Estimates, from a fitted model

Columns: ML-estimated bulk modulus [GPa]; ML-estimated thermal conductivity [W/mK]; ML-estimated Debye temperature [K]
In0.5174Ga0.0216Nb3Te4 | 74 1.52 210
Ho2TiSiO7 | 170 2.12 496
Cl0.95Br0.05 | 6.8 1.09 149
Cd0.4Zn0.6F2 | 90 3.39 344
Cu4Ta2O9 | 110 3.10 369
LaSi2Rh2 | 120 19.1 362
La2NiPt2 | 100 8.3 190
PdN2 | 130 60 421
Tb2.97Ca2.03Ge4 | 68 8.4 300
CaSe2 | 51 2.13 267
NdFeAsO0.82F0.18 | 100 2.79 314
Fe23N6 | 150 13.9 277
Ba0.42Ni4Sb4.7Sn7.3 | 80 20.6 269
Fe4As10SrO22 | 41 2.01 307
B0.67C0.2N0.8 | 140 77 1016
TbAs2 | 79 3.99 288
FeTe3 (Im-3) | 58 1.84 247
NaCr4InO8 (F-43m) | 180 5.6 516
Sb2GeO5 | 38 2.33 310
Mo3C2 | 330 22.5 616
Zr3Se5 | 49 8.5 251
Ce0.9Sm0.1B4 | 180 23.7 671
CoH2SeO5 | 47 2.29 359
Pd0.75Ge2.25Pt | 150 18.6 258